Approximate values from a learned model for materials that may not exist:

RaZrAs2O8 (P-3, trigonal) by ML-r²SCAN → effective hole mass parallel to the ab plane 5.0 mₑ
Ta4Ca3LiBN10 (R-3m, rhombohedral) by ML-r²SCAN → effective hole mass parallel to the ab plane 0.68 mₑ
CuSr2Ge2O7 (P-42_1m, tetragonal) by ML-r²SCAN → effective hole mass parallel to the ab plane 12.8 mₑ
ZnTlIO6 (P312, trigonal) by ML-r²SCAN → effective hole mass parallel to the ab plane 4.2 mₑ
LaMgAl11O19 (lanthanum magnesium aluminum oxide) (P6_3mc, hexagonal) by ML-r²SCAN → effective hole mass parallel to the ab plane 3.4 mₑ
MgZrIrO6 (magnesium zirconium iridium oxide) (P-31c, trigonal) by ML-r²SCAN → effective hole mass parallel to the ab plane 3.9 mₑ
MgHf2Lu4CaO12 (R-3, rhombohedral) by ML-r²SCAN → effective hole mass parallel to the ab plane 4.8 mₑ
K2Li12Te7 (potassium lithium telluride) (P-3, trigonal) by ML-r²SCAN → effective hole mass parallel to the ab plane 1.21 mₑ